A fitted model's guesses for real and hypothetical materials (not calculations).

Within ML-DFT-r2SCAN, ErNi2Ge2 (I4/mmm) is found to have a shear modulus of 52 GPa.
Within ML-r²SCAN+rVV10 with HSE06 band edges, a titanium(10-11) contact to single-layer antimonene (remark: this method failed a lab check) is found to have a Schottky barrier Φn of 1.03 eV.
Within ML-r²SCAN+rVV10, non-crystalline Hf19In16Se47S18 (at.%) (remark: a learned potential made the glass) is found to have an energy of formation of -1.04 eV per atom.
Within ML-r²SCAN+rVV10, the nickel(111)/W5Si3-type pentamolybdenum trisilicide (101) interface (remark: this method failed a lab check) is found to have a work of interfacial separation per unit area of 4.40 J m-2.
As2S3 (Fd-3m) was studied in ML-HSE06+D3, where its ΔHf equals -0.09 eV per atom.
Within ML-DFT-r2SCAN, LaNaP2O7 (No. 62) is found to have an ε_inf of 2.72.
Sn3Mg2Se6S2 (No. 198) was studied in ML-DFT-r2SCAN, where its high-frequency dielectric constant ε∞ (r2SCAN) equals 7.48.
The (101) surface of Fr3PaS4 (Cmmm) was studied in ML-r²SCAN+rVV10, where its surface energy equals 0.32 J m-2.